Approximate values from a learned model for possibly hypothetical materials.

Formula	Space group	System	Functional	Remark	Result
Ba₂MnCoC₄O₁₂	R3	-	ML-r2SCAN+U and HSE06	-	electronic permittivity 2.9
PtSn2 on diamond(111)	-	-	ML-r2SCAN with HSE06 band edges	this method failed a lab check	electron barrier 4.1 eV
CaSnGe	P63/mmc	-	ML-PBEsol	-	phonon-limited resistivity at 300 K 57 μΩ cm
NbB₂ contact on ZnTe(001)	-	-	ML-r2SCAN	-	interface energy 1.3 J/m²
HgMnAs₄O₁₂	P-31m	-	ML-r2SCAN+U	-	predicted band gap 1.3 eV
Ti3ZnB4	Pmmm	-	ML-r2SCAN	-	plasma frequency 2.8 eV
HfNi₅As	P-62c	-	ML-r2SCAN, quasi-harmonic to first order	-	mean linear thermal expansion at 300 K by r2SCAN 12 10⁻⁶/K
Ba₃Ti₂O₆(O₂)	Cm	-	ML-r2SCAN+U	-	energy of formation -3.1 eV/atom
Mg(0001) on AlPO4(10−12) (berlinite structure)	-	-	ML-r2SCAN+rVV10 with HSE06 band edges	-	electron barrier 2.0 eV
ordered BeTe₀.₅Se₀.₅	Pmm2	neutral vacant Se site, selenium chemical potential at its upper limit	ML-r2SCAN	-	defect formation energy 5.0 eV
MnFeS₄	P2₁/c	-	ML-HSE06	-	predicted band gap 0.6 eV
Be2Cd2ZnTe5	I-4m2	-	ML-r2SCAN+rVV10	-	mean electron mass 0.26 m_e
BiCuOSe	P4/nmm	-	ML-HSE06	-	electronic permittivity 11
Ba3Sr3Sc4S6O6	I4/mmm	-	ML-r2SCAN	-	mean lattice thermal conductivity with one isotope of each element at 300 K by the Boltzmann equation in r2SCAN 2.9 W/(m K)
YCoAl₄Ge₂	R-3m	-	ML-r2SCAN	-	phonon-limited resistivity at 300 K 22 μΩ cm
Ca₃BiO₃Cl₃	Pnma	-	ML-HSE06	-	predicted band gap 5.4 eV
glassy S-As-Si (14 at.% As and 6 at.% Si, balance S)	-	-	an ML model of a learned potential	-	density 2.2 g/cm³
HfZrO₄(001) [P-1] [baddeleyite (001)]/MgF₂(100) [P4₂/mnm]	-	-	ML-r2SCAN+rVV10	this method failed a lab check	work of separation 1.6 J/m²
Ce(111) on Ca-terminated orthorhombic perovskite-type CaTiO₃(010)	-	-	ML-r2SCAN+rVV10	this method failed a lab check	work of separation 1.5 J/m²
HgBr2	R-3m	-	ML-r2SCAN+rVV10	-	energy of formation -0.5 eV/atom
Cu2FeSiSe4	Pc	-	ML-r2SCAN+rVV10	-	mean lattice thermal conductivity with one isotope of each element at 300 K by the Boltzmann equation in r2SCAN 4 W/(m K)
Na(110) on Zr-ended SrZrO3(101) (orthorhombic perovskite structure)	-	-	ML-r2SCAN+rVV10	this method failed a lab check	work of separation 0.7 J/m²
In₀.₁₈₇₅Al₀.₈₁₂₅As₀.₁₂₅Sb₀.₈₇₅/In₀.₃₁₂₅Ga₀.₆₈₇₅As₀.₃₁₂₅Sb₀.₆₈₇₅ interface, strained to GaSb (001)	-	-	ML-HSE06 + spin-orbit coupling	this method failed a lab check	hole barrier from the first layer into the second -0.3 eV
PbZr₀.₇₅Sn₀.₂₅O₃/Ba₀.₅Sr₀.₅HfO₃ interface, strained to PbZr₀.₇₅Sn₀.₂₅O₃ (001)	-	-	an ML model of a dielectric-dependent hybrid + spin-orbit coupling	this method failed a lab check	electron barrier from the first layer into the second 1.4 eV